# Values estimated by a neural network

With ML-r2SCAN+rVV10 with HSE06 band edges, we obtain for BAs(100) [F-43m] with a CdAs2(100) [I4_122] overlayer a valence offset (film less substrate) of -0.44 eV.